Machine-learning estimates, not calculations

Q: What does ML-hybrid DFT (HSE06) give for the (Ni_i–Al_Zn) defect complex in ZnO (remark: shallow levels aren't counted)?
A: The (+/2+) level relative to the valence band maximum is 1.67 eV.

Q: What does surrogate hybrid DFT (HSE06) give for the (H_i–Cr_i) defect complex in monoclinic ZrO2 (P21/c, monoclinic) (remark: shallow levels aren't counted)?
A: The (0/+) level relative to the valence band maximum is 3.59 eV.

Q: What does ML-hybrid DFT (HSE06) give for the (La_Al–Hf_Al) defect complex in AlN (remark: shallow levels aren't counted)?
A: The acceptor ionization energy (-/0) is 5.22 eV.

Task: estimate the estimated hybrid DFT (HSE06) result for the (Cu_i–V_O) defect complex in monoclinic HfO2 (remark: shallow levels aren't counted).
Answer: acceptor ionization energy (-/0) 4.93 eV

Q: What does ML-hybrid DFT (HSE06) give for the (Sn_B–Li_B) defect complex in h-BN (remark: shallow levels aren't counted)?
A: The (3-/-) level relative to the valence band maximum is 4.99 eV.

Q: What does ML-predicted hybrid DFT (HSE06) give for the (Ni_i–Mg_Cu) defect complex in cuprite (Cu2O) (remark: shallow levels aren't counted)?
A: The acceptor ionization energy (-/0) is 1.84 eV.

Q: What does estimated hybrid DFT (HSE06) give for Ta on Al's site next to interstitial Cl in α-Al2O3 (R-3c) (remark: shallow levels aren't counted)?
A: The (+/2+) level relative to the valence band maximum is 3.01 eV.

Task: estimate the estimated hybrid DFT (HSE06) result for the (S_O–C_Ge) defect complex in alpha-quartz GeO2 (remark: shallow levels aren't counted).
Answer: (+/2+) level relative to the valence band maximum 1.74 eV

Task: estimate the ML-predicted hybrid DFT (HSE06) result for the (K_i–V_O) defect complex in alpha-quartz SiO2 (P3221, trigonal) (remark: shallow levels aren't counted).
Answer: acceptor ionization energy (-/0) 6.39 eV

Task: estimate the ML-estimated hybrid DFT (HSE06) result for the (Ni_i–V_Ga) defect complex in GaAs (remark: shallow levels aren't counted).
Answer: acceptor ionization energy (-/0) 0.07 eV

Q: What does ML-predicted hybrid DFT (HSE06) give for the (P_W–Lu_W) defect complex in 2H-WSe2 (remark: shallow levels aren't counted)?
A: The (3-/2-) level relative to the valence band maximum is 1.22 eV.

Task: estimate the estimated hybrid DFT (HSE06) result for Re on Zr's site next to interstitial N in HfZrO4 (Pc) (an ordered alloy) (remark: shallow levels aren't counted).
Answer: (2-/-) level relative to the valence band maximum 4.65 eV

Q: What does ML-estimated hybrid DFT (HSE06) give for a vacancy of N next to interstitial Cu in wurtzite GaN (P63mc) (remark: shallow levels aren't counted)?
A: The (+/2+) level relative to the valence band maximum is 2.26 eV.

Task: estimate the ML-hybrid DFT (HSE06) result for the (Zr_Hf–Sc_Si) defect complex in zircon-type HfSiO4 (remark: shallow levels aren't counted).
Answer: (0/+) level relative to the valence band maximum 0.37 eV

Task: estimate the surrogate hybrid DFT (HSE06) result for the (H_i–Ca_Ti) defect complex in anatase TiO2 (remark: shallow levels aren't counted).
Answer: (+/2+) level relative to the valence band maximum 0.7 eV

Q: What does ML-estimated hybrid DFT (HSE06) give for Hf on Y's site next to S on O's site in cubic Y2O3 (Ia-3) (remark: shallow levels aren't counted)?
A: The (3+/5+) level relative to the valence band maximum is 0.68 eV.

Q: What does estimated hybrid DFT (HSE06) give for the (H_i–Mg_C) defect complex in 4H-SiC (remark: shallow levels aren't counted)?
A: The (0/+) level relative to the valence band maximum is 1.07 eV.

Task: estimate the ML-hybrid DFT (HSE06) result for Sn on Ge's site next to interstitial F in diamond-cubic Ge (Fd-3m) (remark: shallow levels aren't counted).
Answer: (-/+) level relative to the valence band maximum 0.12 eV

Task: estimate the ML-estimated hybrid DFT (HSE06) result for Nb on C's site next to Sb on C's site in C (Fd-3m) (remark: shallow levels aren't counted).
Answer: (0/+) level relative to the valence band maximum 2.69 eV

Task: estimate the ML-predicted hybrid DFT (HSE06) result for the (F_i–C_P) defect complex in InP (remark: shallow levels aren't counted).
Answer: (2-/0) level relative to the valence band maximum 0.99 eV

Q: What does ML-estimated hybrid DFT (HSE06) give for the (Ta_Mo–Nb_Mo) defect complex in 2H-MoS2 (remark: shallow levels aren't counted)?
A: The (2-/-) level relative to the valence band maximum is 0.36 eV.

Q: What does surrogate hybrid DFT (HSE06) give for the (Be_i–In_Ga) defect complex in beta-Ga2O3 (remark: shallow levels aren't counted)?
A: The (0/2+) level relative to the valence band maximum is 3.99 eV.

Task: estimate the estimated hybrid DFT (HSE06) result for the (Li_i–Be_i) defect complex in β-Si3N4 (remark: shallow levels aren't counted).
Answer: (-/+) level relative to the valence band maximum 4.41 eV

Q: What does ML-estimated hybrid DFT (HSE06) give for a defect pair of a lithium atom occupying a tin lattice site and a rhenium atom occupying a tin lattice site in rutile stannic oxide (remark: shallow levels aren't counted)?
A: The (+/2+) level relative to the valence band maximum is 0.26 eV.